Gd₂BaS₄ (space group Pnma, #62), at 300 K
functional: ML-r2SCAN+rVV10
lattice thermal conductivity without isotope scattering: 3.12 W m-1 K-1

C₁₂H₈N₂O₄Zn (space group Fdd2, #43)
functional: ML-r2SCAN+rVV10
directionally averaged lattice thermal conductivity κl at 300 K for a monoisotopic composition (Peierls–Boltzmann equation, r2SCAN): 1.35 W m-1 K-1

Mn₂Mg₃Y₂BaS₁₀ (space group P-1, #2)
functional: ML-r2SCAN+rVV10
directionally averaged lattice thermal conductivity κl at 300 K for a monoisotopic composition (Peierls–Boltzmann equation, r2SCAN): 1.40 W m-1 K-1

BaHfWO6 (space group P-1), at 300 K
functional: ML-r2SCAN meta-GGA
lattice thermal conductivity without isotope scattering: 2.36 W m-1 K-1

Rh₂LiK₆Cl₁₃ (space group C2, #5), at 300 K
functional: ML-r2SCAN meta-GGA
lattice thermal conductivity without isotope scattering: 0.43 W m-1 K-1

yttrium indium oxide (space group Pnma, #62)
functional: ML-r2SCAN meta-GGA
directionally averaged lattice thermal conductivity κl at 300 K for a monoisotopic composition (Peierls–Boltzmann equation, r2SCAN): 2.30 W m-1 K-1

GaMg₂CuTe₄ (space group I-4, #82), temperature: 300
functional: ML-r2SCAN meta-GGA
directionally averaged lattice thermal conductivity κl at 300 K for a monoisotopic composition (Peierls–Boltzmann equation, r2SCAN): 8.2 W m-1 K-1

RbAuS2 (space group Cmcm), at 300 K
functional: ML-r2SCAN meta-GGA
lattice thermal conductivity without isotope scattering: 1.96 W m-1 K-1

CaCuBa₂O₄ (space group P4/mmm, #123), at 300 K
functional: ML-r2SCAN meta-GGA
lattice thermal conductivity without isotope scattering: 4.5 W m-1 K-1

CsK2TaTe4 (space group Pbca), temperature: 300
functional: ML-r2SCAN+rVV10
directionally averaged lattice thermal conductivity κl at 300 K for a monoisotopic composition (Peierls–Boltzmann equation, r2SCAN): 0.240 W m-1 K-1

V₂CdMg₂O₈ (space group P2₁/c, #14), temperature: 300
functional: ML-r2SCAN meta-GGA
directionally averaged lattice thermal conductivity κl at 300 K for a monoisotopic composition (Peierls–Boltzmann equation, r2SCAN): 1.61 W m-1 K-1

Sc4SiTe4 (space group Cc), at 300 K
functional: ML-r2SCAN+rVV10
lattice thermal conductivity without isotope scattering: 3.5 W m-1 K-1

GaNaSe₂ (space group I-42d, #122)
functional: ML-r2SCAN meta-GGA
directionally averaged lattice thermal conductivity κl at 300 K for a monoisotopic composition (Peierls–Boltzmann equation, r2SCAN): 1.23 W m-1 K-1

Cu₃Mn₂Ca₃O₉ (space group P-1, #2), at 300 K
functional: ML-r2SCAN+U
lattice thermal conductivity without isotope scattering: 3.7 W m-1 K-1

GeSrIrO6 (space group Imm2), at 300 K
functional: ML-r2SCAN meta-GGA
lattice thermal conductivity without isotope scattering: 5.0 W m-1 K-1

KH₂BrO₂F₆ (space group Pbca, #61), at 300 K
functional: ML-r2SCAN meta-GGA
lattice thermal conductivity without isotope scattering: 0.66 W m-1 K-1

YSeBr (space group P3m1, #156)
functional: ML-r2SCAN+rVV10
directionally averaged lattice thermal conductivity κl at 300 K for a monoisotopic composition (Peierls–Boltzmann equation, r2SCAN): 4.7 W m-1 K-1

RhPSe (space group Pbca, #61), at 300 K
functional: ML-r2SCAN+rVV10
lattice thermal conductivity without isotope scattering: 29.7 W m-1 K-1

ordered Mg₃BiAs₀.₅P₀.₅ (space group P2₁/c, #14), at 300 K
functional: ML-r2SCAN+rVV10
lattice thermal conductivity without isotope scattering: 1.18 W m-1 K-1

ScYSrTe₄ (space group P2/m, #10)
functional: ML-r2SCAN meta-GGA
directionally averaged lattice thermal conductivity κl at 300 K for a monoisotopic composition (Peierls–Boltzmann equation, r2SCAN): 2.91 W m-1 K-1

ScCa₃P₃ (space group Pmc2₁, #26), at 300 K
functional: ML-r2SCAN+rVV10
lattice thermal conductivity without isotope scattering: 2.57 W m-1 K-1

CuAmTeS (space group P2₁/c, #14)
functional: ML-r2SCAN+rVV10
directionally averaged lattice thermal conductivity κl at 300 K for a monoisotopic composition (Peierls–Boltzmann equation, r2SCAN): 1.50 W m-1 K-1

Ag₃Pr₂CsTe₅ (space group Cmcm, #63), at 300 K
functional: ML-r2SCAN+rVV10
lattice thermal conductivity without isotope scattering: 0.68 W m-1 K-1

Fe2S3 (space group P-1), at 300 K
functional: ML-r2SCAN meta-GGA
lattice thermal conductivity without isotope scattering: 2.20 W m-1 K-1

KGe₃TaO₉ (space group P-6c2, #188), temperature: 300
functional: ML-r2SCAN meta-GGA
directionally averaged lattice thermal conductivity κl at 300 K for a monoisotopic composition (Peierls–Boltzmann equation, r2SCAN): 1.40 W m-1 K-1

Be₂SiS₄ (space group P2₁, #4), temperature: 300
functional: ML-r2SCAN+rVV10
directionally averaged lattice thermal conductivity κl at 300 K for a monoisotopic composition (Peierls–Boltzmann equation, r2SCAN): 24.5 W m-1 K-1

SnPtO₄ (space group I4₁md, #109)
functional: ML-r2SCAN meta-GGA
directionally averaged lattice thermal conductivity κl at 300 K for a monoisotopic composition (Peierls–Boltzmann equation, r2SCAN): 23.6 W m-1 K-1

SnRa₂ (space group Fm-3m, #225), temperature: 300
functional: ML-r2SCAN meta-GGA
directionally averaged lattice thermal conductivity κl at 300 K for a monoisotopic composition (Peierls–Boltzmann equation, r2SCAN): 1.88 W m-1 K-1

PtBaH₄ (space group Immm, #71), at 300 K
functional: ML-r2SCAN meta-GGA
lattice thermal conductivity without isotope scattering: 4.5 W m-1 K-1

TaLi₈O₆ (space group Pmma, #51), at 300 K
functional: ML-r2SCAN meta-GGA
lattice thermal conductivity without isotope scattering: 4.1 W m-1 K-1

Tm2TeS2 (space group P-3m1), at 300 K
functional: ML-r2SCAN+rVV10
lattice thermal conductivity without isotope scattering: 4.5 W m-1 K-1

HgRb₂Po (space group Fm-3m, #225)
functional: ML-r2SCAN meta-GGA
directionally averaged lattice thermal conductivity κl at 300 K for a monoisotopic composition (Peierls–Boltzmann equation, r2SCAN): 0.46 W m-1 K-1